Crystal & Symmetry & System & Functional & Remark & Result \\
\hline
In$_8$Sn$_{15}$RhO$_{47}$F & P1 & (1 0 0) surface & ML-r²SCAN & - & surface formation energy 1.1 J/m^2 \\
TcC$_2$H & P6$_3$mc & - & ML-r2SCAN+rVV10 & - & bulk elastic modulus 186 GPa \\
intermetallic Ba$_3$Mg$_2$Zn$_{14}$Fe$_6$ & Cmmm & - & ML-r²SCAN & without LO-TO splitting & maximum zone-center phonon frequency (no LO-TO splitting) 282 cm^-1 \\
film of cubic Laves phase NdPt$_2$(100) on cubic BaZrO$_3$(100) & - & - & ML-r2SCAN+rVV10 with HSE06 band edges & this method failed a lab check; 4f levels left out & φ$_{Bn}$ 0.8 eV \\